* a-Ta$_{11.3}$W$_{7.3}$Si$_{6.7}$Sn$_{3.8}$O$_{71}$: ML-r2SCAN (remark: a learned potential made the glass) static dielectric constant 11
* HfF$_{4}$ (hafnium fluoride) in P2$_{1}$/c, No. 14: ML-HSE06 electronic permittivity 2.5
* amorphous Nb0.7Sm0.3O2.2 on 4H-SiC: ML-r2SCAN with hybrid band edges (remark: a learned potential made the glass; this method failed a lab check; 4f levels left out) electron barrier -0.2 eV
* P in Al at 650 K: ML-r2SCAN free energy of segregation to grain boundaries -0.6 eV
* C$_{2}$H$_{6}$S$_{6}$ in P2$_{1}$/c, No. 14: ML-r2SCAN+rVV10 mean electron mass 2.1 electron masses
* I4/mmm In(110) on F-43m TiPtGe(110): ML-r2SCAN+rVV10 (remark: this method failed a lab check) work of separation 2.2 J/m²
* In0.125Al0.4375Ga0.4375As/In0.25Al0.75As on InAs0.6875P0.3125(001): ML-HSE06 with spin–orbit coupling (remark: this method failed a lab check) electron barrier from the first layer into the second 0.3 eV
* (1 0 3) Mg$_{3}$Al$_{6}$SiP$_{4}$Se$_{8}$ surface in I$\bar{4}$, No. 82: ML-r2SCAN surface energy 0.8 J/m²
* Sr$_{6}$Be$_{4}$Fe$_{5}$N$_{10}$ in P$\bar{4}$3m, No. 215: ML-HSE06 predicted band gap 1.0 eV
* NbGe$_{2}$(0001)/Ca$_{2}$Sn(100) Schottky contact: ML-r2SCAN+rVV10 with HSE06 band edges (remark: this method failed a lab check) electron barrier 0.3 eV
* In2PO(HO3)2 in R32: ML-HSE06 electronic permittivity 2.9
* ZrSb$_{2}$H in R3m, No. 160: ML-r2SCAN plasma frequency 5.1 eV
* SrCaGe$_{3}$ in Cmcm, No. 63: ML-r2SCAN predicted band gap 0.0 eV
* CsAgFeS2 in Pnma, (101) surface: ML-r2SCAN+rVV10 surface energy 0.4 J/m²
* (0 0 1) C$_{7}$H$_{16}$N$_{2}$O$_{4}$ surface in P2$_{1}$, No. 4: ML-r2SCAN ionization potential 5.7 eV
* MgFe$_{2}$O$_{4}$ (magnesium ferrite) in Fd$\bar{3}$m, No. 227, v$_{\mathrm{O}}^{0}$, under oxygen-rich conditions: ML-r2SCAN defect formation energy 4.7 eV
* Be$_{2}$SiCF$_{4}$ in I$\bar{4}$2m, No. 121: ML-r2SCAN electronic permittivity by r2SCAN 2.6
* P-4m2 AlGaAs2(112) [zincblende (110)] on C2/m MnPS3(001): ML-r2SCAN+rVV10 with HSE06 band edges valence offset (film less substrate) 1.4 eV
* (0 2 1) BaIn$_{5}$ surface in Cmmm, No. 65: ML-r2SCAN work function 3.4 eV
* amorphous Ge8Ga11Te81: an ML model of a learned potential density 5.5 g/cm³
* BaSnIr2O6 in R-3, (0001) surface: ML-r2SCAN ionization potential 1.4 eV
* Mg$_{2}$ZnO$_{3}$ in P$\bar{3}$m1, No. 164, Fe$_{\mathrm{Mg}}$: ML-HSE06 (remark: further charges may be stable) transition level above valence band (+1/0) 2.8 eV
* CaTiO$_{3}$(100) covered by RbSmO$_{2}$(0001), fit 2: ML-r2SCAN+rVV10 (remark: this method failed a lab check) work of separation 0.3 J/m²
* Ba4AlVO8 in Pc: ML-G0W0 with spin-orbit coupling predicted band gap 5.2 eV
* Zr6NiBi2 in P-62m: ML-PBEsol predicted band gap 0.0 eV
* Zr7Ti3N11 in R3: ML-r2SCAN energy of formation -1.9 eV per atom
* Ba$_{5}$Tm$_{8}$Cd$_{4}$O$_{21}$ in I4/m, No. 87: ML-r2SCAN mean electron mass 0.9 electron masses
* interface of Ga$_{0.875}$In$_{0.125}$As with Ge, (001) orientation, at the in-plane lattice constant of GaAs$_{0.6875}$Sb$_{0.3125}$: ML-HSE06 with spin–orbit coupling (remark: this method failed a lab check) electron barrier from the first layer into the second 0.1 eV
* NaCdAlF6 in P6322: ML-HSE06 electronic permittivity 2.0
* (1 1 0) Nb$_{6}$PtCu surface in Pm$\bar{3}$, No. 200: ML-r2SCAN work function 4.0 eV
* a-SiAsSe (atomic ratio Si:As:Se = 29:16:55): ML-r2SCAN (remark: a learned potential made the glass) static dielectric constant 6.9
* Ru(0001) on a Sr-terminated SrVO$_{3}$(001) (cubic perovskite structure) substrate: ML-r2SCAN+rVV10 (remark: this method failed a lab check) work of separation 1.1 J/m²